Estimates, from a fitted model

# ML-estimated average atomic volume [Å³/atom]; ML-estimated formation enthalpy [eV atom⁻¹]; ML-estimated θ_D [K]; ML-estimated shear modulus μ [GPa]; ML-estimated bulk modulus [GPa]
Al6Re2Ni21 is 11.5, -0.34, 429, 85, 194
LiSb2 is 25, -0.30, 216, 17.2, 33.3
BaLiGaN2 is 14.5, -0.76, 400, 56, 92
Gd3AuS6 is 22, -1.77, 251, 33.7, 78
Nb2BeO6 is 10.7, -2.90, 578, 84, 176
LaFeSi2O7 (P21/m, No. 11) is 12.0, -3.02, 494, 55, 118
CdH6Mg5O8 (P3121, No. 152) is 9.1, -1.98, 535, 39.6, 62
Cr13Sn8P3 is 15.8, -0.15, 333, 54, 98
SrH2O2 is 12.0, -2.01, 337, 19.6, 31.8
Rb2CdSnTe4 is 36, -0.73, 133, 9.3, 15.6
AgSO2 is 15.1, -0.87, 202, 11.4, 32.9
SrDy2NiO5 is 13.0, -3.11, 381, 76, 142
H4PbC5Br2NO is 14.9, -0.26, 181, 7.1, 14.4
Ca2CrOsO6 is 11.1, -2.45, 528, 90, 172
GdH6C6BrO2 is 12.0, -0.61, 275, 10.9, 22.4
CdGe6H4PNO5 is 14.8, -0.84, 280, 18.2, 32.4